Properties predicted by machine learning for real and hypothetical materials (not simulated directly)

Q: What does ML-r²SCAN+rVV10 give for amorphous Ge14Se78Te8 (remark: a learned potential made the glass)?
A: The density is 4.34 g/cm³.

Task: estimate the ML-r²SCAN+rVV10 result for the InSiTe₃ bilayer (remark: this method failed a lab check).
Answer: work of separation 0.260 J/m²

Task: estimate the ML-r²SCAN+rVV10 result for Sn2Bi3Sb5Te3Se12 (P21/m).
Answer: mean electron effective mass 0.237 electron masses

Task: estimate the ML-HSE06 result for LaGa2PtRh (Cmmm).
Answer: predicted band gap 0.00 eV

Task: estimate the ML-r²SCAN+rVV10 with HSE06 band edges result for Fm-3m PbS(100) on top of Pm-3m PbTiO₃(100).
Answer: valence offset (film less substrate) 1.79 eV

Task: estimate the ML-r²SCAN result for Hf₂Ce₇N₁₀ (R-3m).
Answer: predicted band gap 0.00 eV

Task: estimate the ML-r²SCAN+rVV10 with HSE06 band edges result for P3121 Te(10-10) on R-3m KHoS2(10-14) (remark: 4f levels left out).
Answer: valence offset (film less substrate) 1.14 eV

Q: What does ML-r²SCAN+rVV10 give for PaOBr3 (C2/m) (remark: without LO-TO splitting)?
A: The highest zone-center phonon frequency is 558 cm⁻¹.

Task: estimate the ML-r²SCAN+rVV10 result for TiAl(101) on rock salt-structured KBr(110) (remark: this method failed a lab check).
Answer: work of separation 0.48 J/m²

Q: What does ML-HSE06 + SOC give for In₀.₉₃₇₅Ga₀.₀₆₂₅As/Al₀.₈₁₂₅Ga₀.₁₈₇₅As₀.₄₃₇₅Sb₀.₅₆₂₅ on InP₀.₅₆₂₅Sb₀.₄₃₇₅(001) (remark: this method failed a lab check)?
A: The electron barrier from the first layer into the second is 1.13 eV.

Task: estimate the ML-r²SCAN result for Sr14Bi4Sb6S17 (P21/c).
Answer: mean lattice thermal conductivity with one isotope of each element at 300 K by the Boltzmann equation in r2SCAN 1.67 W/(m K)

Q: What does ML-HSE06 give for GeN (Cmc2₁)?
A: The predicted band gap is 2.30 eV.

Task: estimate the ML-r²SCAN+rVV10 result for a R-3c LaAlO₃(10-14)/F-43m ErAuSn(110) junction (remark: this method failed a lab check).
Answer: work of separation 1.57 J/m²

Q: What does ML-HSE06 give for the (001) surface of MnP2S8 (P-1) (from the bulk band edges)?
A: The ionization potential is 6.39 eV.

Q: What does ML-r²SCAN+rVV10 give for RaCd₂As₂ (P-4m2)?
A: The shear modulus is 27.6 GPa.

Q: What does ML-r²SCAN give for CuPdF₄ (C2/m)?
A: The bulk modulus is 66 GPa.

Q: What does ML-r²SCAN with HSE06 band edges give for the interface between TiIr and GaN(000-1) (remark: this method failed a lab check)?
A: The electron barrier is 0.70 eV.

Q: What does ML-r²SCAN give for Sc₆MnAl₂Co₂Ni (R-3)?
A: The plasma frequency is 2.60 eV.

Task: estimate the ML model of a dielectric-dependent hybrid + SOC result for LaScO₃/NaNbO₃ on Ca₀.₅Pb₀.₅HfO₃(001) (remark: this method failed a lab check).
Answer: hole barrier from the first layer into the second -0.24 eV

Q: What does ML-HSE06 give for a N_O center in lithium ditungstate (P-1) (remark: further charges may be stable)?
A: The transition level above valence band (0/-1) is 2.28 eV.

Task: estimate the ML-r²SCAN result for Re3Lu on amorphous SiO2 (remark: a learned potential made the glass).
Answer: unrelaxed work of separation 2.30 J/m²

Q: What does ML-r²SCAN+rVV10 give for 1L-GaS contacted by Zn(0001)?
A: The unrelaxed work of separation is 0.32 J/m².

Q: What does ML-r²SCAN give for V₂PtB₂ (Cm)?
A: The mean linear thermal expansion at 300 K is 6.9 ppm/K.

Q: What does ML-r²SCAN+rVV10 give for the (101) surface of LaPt2Sn2 (P4/nmm)?
A: The work function is 3.42 eV.

Q: What does ML-HSE06 + SOC give for Al₀.₀₆₂₅Ga₀.₉₃₇₅As₀.₅₆₂₅Sb₀.₄₃₇₅/Hg₀.₄₃₇₅Mg₀.₅₆₂₅S₀.₁₈₇₅Se₀.₈₁₂₅ on InAs(001) (remark: this method failed a lab check)?
A: The electron barrier from the first layer into the second is -0.18 eV.

Q: What does ML-r²SCAN+U give for a neutral Va_Mn center in SrLi₃Ti₂Mn₃O₁₂ (P-1) (manganese-rich environment)?
A: The formation energy is 6.44 eV.

Task: estimate the ML-HSE06 result for nickel nitrate (Pa-3).
Answer: predicted band gap 5.05 eV

Task: estimate the ML-r²SCAN result for Hf2Os3Al (R-3m).
Answer: shear modulus 75 GPa

Q: What does ML-r²SCAN+rVV10 give for a P2₁/c Sr₂B₂O₅(001)/C2/c BiVO₄(010) junction (remark: this method failed a lab check)?
A: The work of separation is 1.01 J/m².

Task: estimate the ML-r²SCAN result for the (10-1) surface plane of RbAgHfSe₃ (P2₁/m).
Answer: ionization potential 2.57 eV

Task: estimate the ML-HSE06 result for a-Ge₀.₆₇Sc₀.₃₃O₁.₁₈N₀.₄₃₇ (remark: a learned potential made the glass).
Answer: predicted gap with tail states 3.83 eV

Q: What does ML-r²SCAN give for the amorphous SiO₂/HfO₂ interface modified by an oxide layer of 50 at.% Lu and 50 at.% Nb on a cation basis (remark: a learned potential made the glass; this method failed a lab check; the HfO2 is largely crystalline)?
A: The threshold shift is -0.066 V.